These calculated values have been blurred a little, so none is exact

When C on Si's site next to interstitial N in 4H-SiC is calculated with approximate HSE06 (remark: C_Si–N_i(0) can rearrange into a lower defect; C_Si–N_i can rearrange into a lower defect; N_i can rearrange into a lower defect), the Fermi-level-dependent binding energy at mid-gap is 1.99 eV.
When a V_F vacancy next to a H_i interstitial in α-CaF2 is calculated with approximate HSE06 (remark: the atom fills the vacancy; at or just beyond a band edge in HSE06), the transition level above valence band (0/-2) is 9.45 eV.